Properties predicted by machine learning for materials that may not exist:

Within ML-r2SCAN, orthorhombic Ba2Ra2Ti3O10 in Pbca, #61 (remark: without LO-TO splitting) is found to have a highest zone-center phonon frequency of 779 cm-1.
BeZn4Sb2O10 in P21 was studied in ML-r2SCAN (remark: without LO-TO splitting), where its highest zone-center phonon frequency equals 831 cm-1.
Within ML-r2SCAN, PbHf7O15 in P-1 (remark: without LO-TO splitting) is found to have a highest zone-center phonon frequency of 801 cm-1.
Within ML-r2SCAN+rVV10, orthorhombic C5H4O3 in P212121, #19 (remark: without LO-TO splitting) is found to have a highest zone-center phonon frequency of 3269 cm-1.
Within ML-r2SCAN, Ba3Lu2MoO9 in C2/c (remark: without LO-TO splitting) is found to have a highest zone-center phonon frequency of 816 cm-1.
Within ML-r2SCAN, tetragonal terbium digermanate in I4/m, #87 (remark: without LO-TO splitting) is found to have a highest zone-center phonon frequency of 815 cm-1.
Within ML-r2SCAN, monoclinic RbGa2AlS6 in C2/c, #15 (remark: without LO-TO splitting) is found to have a highest zone-center phonon frequency of 507 cm-1.
monoclinic LiBa3LuSi2N6 in Cc, #9 was studied in ML-r2SCAN (remark: without LO-TO splitting), where its highest zone-center phonon frequency equals 886 cm-1.
orthorhombic CaRhB4 in Pbam, #55 was studied in ML-r2SCAN (remark: without LO-TO splitting), where its highest zone-center phonon frequency equals 929 cm-1.
tetragonal Y6Te2MoO18 in I-42m, #121 was studied in ML-HSE06 (remark: without LO-TO splitting), where its highest zone-center phonon frequency equals 847 cm-1.
Li8MoW3O16 in I4/mmm was studied in ML-PBEsol+U (remark: without LO-TO splitting), where its highest zone-center phonon frequency equals 924 cm-1.
PmCrO3 in Pnma was studied in ML-r2SCAN (remark: without LO-TO splitting), where its highest zone-center phonon frequency equals 713 cm-1.
Within ML-HSE06, Ga2MoO6 in P42/mnm (remark: without LO-TO splitting) is found to have a highest zone-center phonon frequency of 873 cm-1.
Within ML-r2SCAN, trigonal CaHfTeO6 in P312, #149 (remark: without LO-TO splitting) is found to have a highest zone-center phonon frequency of 693 cm-1.
Within ML-r2SCAN, NaZrNbTe3F4 in P21/c (remark: without LO-TO splitting) is found to have a highest zone-center phonon frequency of 503 cm-1.
orthorhombic MgMn2Fe13MoO21 in Pmn21, #31 was studied in ML-r2SCAN (remark: without LO-TO splitting), where its highest zone-center phonon frequency equals 656 cm-1.
Within ML-r2SCAN, triclinic C24H22ClNO3 in P1, #1 (remark: without LO-TO splitting) is found to have a highest zone-center phonon frequency of 3141 cm-1.
monoclinic Tl2ReSnBr6O in C2/m, #12 was studied in ML-r2SCAN+rVV10 (remark: without LO-TO splitting), where its highest zone-center phonon frequency equals 673 cm-1.
triclinic BaSn6GeTe11 in P-1, #2 was studied in ML-r2SCAN+rVV10 (remark: without LO-TO splitting), where its highest zone-center phonon frequency equals 190 cm-1.
Within ML-r2SCAN+rVV10, Ba4Sr4In6Te17 in P21 (remark: without LO-TO splitting) is found to have a highest zone-center phonon frequency of 197 cm-1.
orthorhombic LiSrLaS3 in Pnma, #62 was studied in ML-r2SCAN (remark: without LO-TO splitting), where its highest zone-center phonon frequency equals 398 cm-1.
Within ML-r2SCAN, monoclinic Na5AmO6 in C2/m, #12 (remark: without LO-TO splitting) is found to have a highest zone-center phonon frequency of 653 cm-1.
tetragonal gadolinium orthoniobate in I41/amd, #141 was studied in ML-HSE06 (remark: without LO-TO splitting), where its highest zone-center phonon frequency equals 894 cm-1.
MgCu2Ge2W2Se4S4 in P1 was studied in ML-r2SCAN (remark: without LO-TO splitting), where its highest zone-center phonon frequency equals 410 cm-1.
Within ML-r2SCAN, cubic Ca6SnO8 in Fm-3m, #225 (remark: without LO-TO splitting) is found to have a highest zone-center phonon frequency of 541 cm-1.
orthorhombic LiCrSiO4 in Cmcm, #63 was studied in ML-r2SCAN+U (remark: without LO-TO splitting), where its highest zone-center phonon frequency equals 1004 cm-1.
Within ML-r2SCAN, triclinic GeSeO3 in P1, #1 (remark: without LO-TO splitting) is found to have a highest zone-center phonon frequency of 900 cm-1.
tetragonal NaAg2PS4 in I-42m, #121 was studied in ML-r2SCAN (remark: without LO-TO splitting), where its highest zone-center phonon frequency equals 510 cm-1.
trigonal Hf2Th3Ti5O20 in P3, #143 was studied in ML-r2SCAN+U (remark: without LO-TO splitting), where its highest zone-center phonon frequency equals 786 cm-1.
Within ML-r2SCAN, Ba2Mn2OTe2F2 in I4/mmm (remark: without LO-TO splitting) is found to have a highest zone-center phonon frequency of 330 cm-1.
orthorhombic C4H6O3N2 in P212121, #19 was studied in ML-r2SCAN (remark: without LO-TO splitting), where its highest zone-center phonon frequency equals 3291 cm-1.
Within ML-r2SCAN+U, rhombohedral K3ZrCo2F13 in R-3, #148 (remark: without LO-TO splitting) is found to have a highest zone-center phonon frequency of 624 cm-1.